Q: What does ML-hybrid DFT (HSE06) give for a (011) slab of Ca2CoO4 in Pnma, #62 (from the bulk band edges)?
A: The valence band maximum below the vacuum level is 5.77 eV.

Q: What does ML-DFT (r2SCAN) give for a (101) slab of barium orthoborate in Pnnm, #58?
A: The valence band maximum below the vacuum level is 3.93 eV.

Q: What does ML-r²SCAN+rVV10 with HSE06 band edges give for CaMoO4(001) covered by Ru(0001)?
A: The n-type SBH is 0.82 eV.

Q: What does ML-hybrid DFT (HSE06) give for a (100) slab of CaHf8Sn7S24 in Pm, #6 (from the bulk band edges)?
A: The valence band maximum below the vacuum level is 5.25 eV.

Task: estimate the ML-r²SCAN+rVV10 result for amorphous Hf–Ga–Ge–Se (39 at.% Hf, 11 at.% Ga, 31 at.% Ge and 19 at.% Se) (remark: a learned potential made the glass).
Answer: tensile modulus 88 GPa

Q: What does ML-DFT (r2SCAN) give for the (0001) surface of Hf2Sn2C in P-3m1?
A: The work function is 5.06 eV.

Task: estimate the ML-r²SCAN+rVV10 result for the Li(110)/KLaTe2(10-14) interface (remark: this method failed a lab check).
Answer: ideal work of separation (W_sep) 0.61 J/m²

Task: estimate the ML-r²SCAN+rVV10 result for Ba9Cd3SbAs3P4 in P-31c (at 300 K).
Answer: phonon thermal conductivity of the isotopically pure crystal 1.13 W m⁻¹ K⁻¹

Task: estimate the ML-r²SCAN+rVV10 with HSE06 band edges result for Ca3Ti2O7(100) on orthorhombic CaSnO3(001).
Answer: valence band offset of the film with respect to the substrate 0.36 eV

Task: estimate the ML-HSE06+SOC result for the GaAsSb (Sb content 31.25%)/Cd0.9375Mg0.0625S0.9375Se0.0625 interface, (001) orientation, at the in-plane lattice constant of GaAs (remark: this method failed a lab check).
Answer: valence band offset of the first layer with respect to the second layer 1.77 eV

Task: estimate the ML-r²SCAN+rVV10 with HSE06 band edges result for I-42d CuAlSe2(110) on F-43m InP(110).
Answer: valence band offset of the film with respect to the substrate -0.07 eV

Task: estimate the ML-r²SCAN+rVV10 result for the MgBr2(0001)/TiSi2(001) [Fddd] interface, coincidence cell 2 (remark: this method failed a lab check).
Answer: ideal work of separation (W_sep) 0.30 J/m²

Task: estimate the ML-DFT (r2SCAN) result for the (110) surface of VB in I41/amd.
Answer: r²SCAN adsorption energy of NH3 -1.26 eV

Q: What does ML-DFT (r2SCAN) give for MnPd26Se2 in R-3m, #166?
A: The ΔH_f is -0.07 eV atom⁻¹.

Q: What does ML-DD-RSH-CAM give for Si on Al's site in Al4Rh6O15 in R3 (remark: further charges may be stable)?
A: The (+1/0) CTL above the VBM is 3.16 eV.

Task: estimate the ML-HSE06+SOC result for the MgS/Zn0.5Mg0.5S0.875Se0.125 interface, (110) orientation, at the in-plane lattice constant of In0.25Ga0.75As (remark: this method failed a lab check).
Answer: valence band offset of the first layer with respect to the second layer -0.76 eV

Q: What does ML-HSE06+SOC give for the Al0.9375Ga0.0625As0.875P0.125/In0.125Ga0.875As0.6875Sb0.3125 interface, (001) orientation, at the in-plane lattice constant of GaAs (remark: this method failed a lab check)?
A: The valence band offset of the first layer with respect to the second layer is -1.14 eV.

Q: What does ML-DFT (r2SCAN) give for TaNb3Ni2C5 in I-4m2, #119?
A: The mean linear CTE at 300 K is 6.2 ×10⁻⁶ K⁻¹.

Q: What does ML-r²SCAN with HSE06's shift give for amorphous Si–As–S (37 at.% Si, 33 at.% As and 30 at.% S) (remark: a learned potential made the glass; this method failed a lab check)?
A: The predicted optical band gap (Tauc) is 1.72 eV.

Q: What does ML-HSE06+SOC give for the InAs/In0.3125Ga0.6875As0.625Sb0.375 interface, (110) orientation, at the in-plane lattice constant of GaP0.125Sb0.875 (remark: this method failed a lab check)?
A: The conduction band offset of the second layer with respect to the first layer is 0.23 eV.

Q: What does ML-DFT (r2SCAN) give for LaMnB4 in Pbam, #55?
A: The Drude plasma frequency is 2.01 eV.

Task: estimate the ML-r²SCAN with HSE06 band edges result for Be_i in Be6Zn12Te10Se5S3 in C2/c, #15 (in the growth that favours it most) (remark: further charges may be stable).
Answer: defect formation energy at mid-gap 2.73 eV

Task: estimate the ML-DFT (r2SCAN) result for neutral V_Se in Ag2Al2TeSe3 in Pmmm, #47 (Se-rich).
Answer: defect formation enthalpy ΔH_f 2.31 eV

Q: What does ML-r²SCAN+rVV10 give for Na3InTe3 in P213, #198?
A: The CBM effective mass is 0.58 m_0.

Task: estimate the ML-DFT (r2SCAN) result for the (100) surface of ZrY3N6 in Cm.
Answer: surface energy σ 1.25 J/m²

Q: What does ML-DFT (r2SCAN) give for MnVN in P2/m, #10?
A: The predicted energy band gap is 0.00 eV.

Q: What does ML-DFT (r2SCAN) give for Ba2ZnIn4Ge3 in P-4m2, #115?
A: The shear modulus G is 17.4 GPa.

Task: estimate the ML-DFT (r2SCAN) result for Nd4As2O11 in P42/n, #86 (remark: 4f levels left out).
Answer: predicted energy band gap 4.23 eV

Q: What does ML-DFT (r2SCAN) give for InVAuC in P-3m1?
A: The shear modulus G is 55 GPa.

Task: estimate the ML model of a dielectric-dependent hybrid+SOC result for PbGeO3/LaAl0.75Sc0.25O3 on LaAlO3(001) (remark: this method failed a lab check).
Answer: conduction band offset of the second layer with respect to the first layer 3.95 eV

Task: estimate the ML-r²SCAN with HSE06 band edges result for the Nb3Au2/ZnSe(001) contact (remark: this method failed a lab check).
Answer: n-type SBH 1.14 eV

Q: What does ML-r²SCAN+rVV10 with HSE06 band edges give for La2SiO5(10-1) on Bi2Se3(0001)?
A: The valence band offset of the film with respect to the substrate is -1.30 eV.